an ML model of a learned potential gives Al0.6Si0.24Ti0.16O1.7 glass a specific mass of 2.87 g/cm^3.
ML-r2SCAN on a learned potential's paths gives C vacancy migration in ScC (scandium monocarbide) [Fm-3m, cubic] (path: the easiest) a migration energy of 1.48 eV.